Machine-learning estimates, not calculations

4H-SiC (space group P63mc), Hf on Si's site next to interstitial Cu by ML-HSE06 (remark: shallow levels aren't counted) => (+/-) defect level above the top of the valence band 2.58 eV
monoclinic Ga₂O₃, hafnium–iron defect pair (Hf(Ga)–Feᵢ) by estimated HSE06 => association energy (isolated defects minus complex) for Fermi level at the host's own trapped hole's level -2.26 eV